Values estimated by a neural network for real and hypothetical materials (not calculations)

compound & space group & method & remark & result \\
\hline
interface of Al0.25In0.75As with AlAs, coherently strained to (001)-oriented In0.375Al0.625As & - & ML-HSE06 + SOC & this method failed a lab check & conduction band offset ΔEc (positive if lower in In0.75Al0.25As) 0.4 eV \\
Ag6Mo2O9 & I-4, tetragonal & ML-HSE06 & - & estimated band gap Eg 2.1 eV \\